These calculated values have been blurred a little, so none is exact.

Note that the approximate HSE06 + spin-orbit coupling conduction band offset Ec(second layer) − Ec(first layer) for the AlxGa1−xAs (x = 0.4375)–AlxGa1−xAs (x = 0.25) heterointerface, coherently strained to (001)-oriented GaAs is -0.30 eV.
Approximate r2SCAN+rVV10 | a film of cubic CaS (100) on monoclinic Gd3BiO3 (100) | work of interfacial separation | 1.25 J m-2
Approximate HSE puts the migration energy barrier along the [0 0 1] direction for tin hopping between interstitial positions in polar orthorhombic HfO2 (Pca21, q=+4) (remark: r2SCAN's barrier changed by +0.41 eV from the smaller supercell to the larger, so it may not be converged in the cell's size) at about 2.6 eV.
In approximate r²SCAN, the lowest site segregation energy ΔE_seg associated with vanadium-doped Ag at 600 K is about -0.29 eV.
The table lists the approximate r²SCAN binding energy (> 0 is attractive) for (Ge_Y–N_O)• formed from Ge_Y• + N_O× for Ge on Y's site next to N on O's site in cubic Y2O3 (Ia-3) as about 0.7 eV.
Within approximate r2SCAN (Ansatz, on a learned potential's structure, grain ang: 14, mesh ang: 32, relaxed ang: 10), the energy of segregation per defect for Cu Σ5(310) GB (form II) + C_i (site 2) comes to -0.35 eV.
Property: (2+/+) double donor level above the valence band; system: Se on Si's site next to interstitial Ni in diamond cubic Si (Fd-3m); approximate r²SCAN value: 0.5 eV.
Next is the aluminum–vacancy pair moving on the hafnium sublattice in monoclinic HfO2 (P21/c, q=-5) (remark: The guest and the vacancy have formal charges of one sign, so they may repel, and be kept together only by the definition), where approximate HSE puts the migration energy barrier along the [0 0 1] direction at 1.9 eV.
Using approximate r²SCAN, we find that the solute energy within In0.5Al0.5P referenced to that within In0.5Ga0.5P for Ge in place of Al, Ga or In at the interface of In0.5Al0.5P on In0.5Ga0.5P(001) (1.55×10¹⁴ per cm²) is -0.08 eV.
If approximate HSE is used for a Ge_Si-Ti_Si pair in 4H-SiC, the resulting binding energy (> 0 is attractive) for neutral defects is about -0.35 eV.
If you need the binding energy (> 0 is attractive) for EF = Ev + Eg/2 for F on O's site next to Zn on Sn's site in rutile SnO2 (P42/mnm), approximate HSE gives 1.5 eV.
For the migration energy barrier along the [0 0 1] direction for cobalt hopping between interstitial positions in polar orthorhombic HfO2 (Pca21, q=0, unpaired electrons: 1), the approximate r²SCAN value is about 1.63 eV.
Our approximate HSE06 + spin-orbit coupling estimate of the valence band offset Ev(first layer) − Ev(second layer) for the CdSe1−xTex (x = 0.0625)–GaSb heterointerface, coherently strained to (110)-oriented GaSb is -1.39 eV.
As for a Mg_Ga-Zn_Ga pair in α-GaN, the (0/−) acceptor level above the valence band with approximate r²SCAN comes out at about 0.73 eV.
For a Cl_O-Mg_Al pair in corundum (Al2O3), approximate r²SCAN gives the minimum energy found with respect to the nearest pair for charge 0 and defect–defect distance 3.86 Å as 0.3 eV.
The approximate r²SCAN functional places the minimum energy found with respect to the nearest pair for charge -1 and defect–defect distance 4.77 Å for an O_S-P_S pair in molybdenite (MoS2) (P63/mmc) at 0.0 eV.
Next is the ZnxCd1−xS (x = 0.3125)–Ge heterointerface, coherently strained to (110)-oriented Ge, where approximate HSE06 + spin-orbit coupling puts the valence band offset Ev(first layer) − Ev(second layer) at about -2.07 eV.
